A fitted model's guesses for known or invented materials.

When Pt5ZnGe (space group P4/mmm) is calculated with ML-r2SCAN, the E_form is -0.4 eV per atom.
When tetragonal PrOI(001) on a rhombohedral Ba2NF(10-14) substrate is calculated with ML-r2SCAN+rVV10 with HSE06 band edges (remark: 4f levels left out), the hole barrier from PrOI into Ba2NF is -3.2 eV.
When nickel titanate (space group R-3, rhombohedral) is calculated with ML-PBEsol+U, the εs is 20.
When a Ru_Te center in chalcopyrite lithium aluminum telluride is calculated with ML-r2SCAN+rVV10 with HSE06 band edges (remark: further charges may be stable), the (0/1-) defect level above the top of the valence band is 1.4 eV.
When Mg/ZnTe(001) is calculated with ML-r2SCAN, the interfacial energy per unit area (γ_int) is -0.4 J/m².
We ran ML-r2SCAN on YCu5/Ga2AsP(110) and found that its interfacial energy per unit area (γ_int) is 0.3 J/m².
When a dilute Si impurity in hafnium (space group P63/mmc, hexagonal) is calculated with ML-r2SCAN, the solution enthalpy referenced to the pure solute element is -0.6 eV.
We ran ML-r2SCAN+rVV10 on Nb6K2Se3Br20 (space group Fm-3m, cubic) and found that its E_form is -1.2 eV per atom.
We ran ML-r2SCAN on Mg0.56Si0.38Ti0.06O0.828N0.408 glass (remark: a learned potential made the glass) and found that its estimated electronic gap counting tail states is 2.7 eV.
We ran ML-r2SCAN on the (01-12) surface of LaRh2B2C (space group P3m1) and found that its surface energy per unit area is 1.6 J/m².
We ran ML-r2SCAN on PdKAsS4 (space group I4/mcm, tetragonal) and found that its bulk modulus K is 16 GPa.
When V2NbSi (space group Ama2, orthorhombic) is calculated with ML-r2SCAN (remark: without LO-TO splitting), the highest Γ-point phonon frequency is 360 1/cm.
When ScBiP2O8 (space group I-4m2, tetragonal) is calculated with ML-r2SCAN, the effective hole mass is 1.3 m_e.
We ran ML-DD-RSH-CAM on a Na_Al center in AlCa3Na3P4 (space group P63mc, hexagonal) (remark: further charges may be stable) and found that its (1+/0) defect level above the top of the valence band is 0.2 eV.
We ran ML-r2SCAN+rVV10 on H3C3N2O (space group P-1, triclinic) and found that its effective hole mass is 5 m_e.
We ran ML-HSE06 + spin-orbit coupling on the Si0.3125Ge0.625Sn0.0625/In0.375Al0.25Ga0.375As0.5625P0.4375 heterojunction on GaAs(110) (remark: this method failed a lab check) and found that its hole barrier from Si0.3125Ge0.625Sn0.0625 into In0.375Al0.25Ga0.375As0.5625P0.4375 is 0.7 eV.